β-AlGa0.75In0.25O3/β-Al1.25In0.5Ga0.25O3 interface (substrate: β-Al0.5Ga1.5O3(−201))
functional: an ML model of a dielectric-dependent hybrid+SOC
remark: this method failed a lab check
hole barrier from β-AlIn0.25Ga0.75O3 into β-Al1.25In0.5Ga0.25O3: -0.18 eV

ε-tricobalt nitride, (11-21) face
functional: ML-RPBE
RPBE adsorption energy of H: -0.58 eV

indium gallium oxide (InGaO3) (P63/mmc), Ga-site Mg
functional: ML-r²SCAN with HSE06 band edges
remark: further charges may be stable
charge-state transition level (−/0) referenced to the VBM: 1.11 eV

TiSi2(010) (Cmcm) deposited on WSe2(0001)
functional: ML-r²SCAN+rVV10
remark: this method failed a lab check
work of separation (WoS): 0.90 J m-2

amorphous Si85Ni15 oxide
functional: ML-r²SCAN+rVV10
remark: a learned potential made the glass
density ρ: 2.44 g/cc

ScSbO2 (P63mc)
functional: ML-DFT (r2SCAN)
ΔEf: -2.51 eV per atom

SrGeO3/AgTaO3 interface (substrate: PbTiO3(001))
functional: an ML model of a dielectric-dependent hybrid+SOC
remark: this method failed a lab check
hole barrier from SrGeO3 into AgTaO3: -0.36 eV

Al0.0625In0.9375As/AlSb interface (substrate: GaAs(001))
functional: ML-HSE06+SOC
remark: this method failed a lab check
hole barrier from In0.9375Al0.0625As into AlSb: -0.44 eV

MgV9Cu2Sn3Pd3 (Pmm2)
functional: ML-DFT (r2SCAN)
modulus of rigidity: 56 GPa

Mg3Ge2O5(OH)4 (P31m), temperature: 300 K
functional: ML-r²SCAN+rVV10
lattice thermal conductivity without isotope scattering: 14.5 W/m-K

Ge(110) covered by IrO2
functional: ML-DFT (r2SCAN)
interface energy: -2.08 J m-2

a-Zn0.54Zr0.33Al0.09Ca0.04O0.776N0.4
functional: ML-r²SCAN with HSE06's shift
remark: a learned potential made the glass; this method failed a lab check
estimated Tauc optical gap: 3.12 eV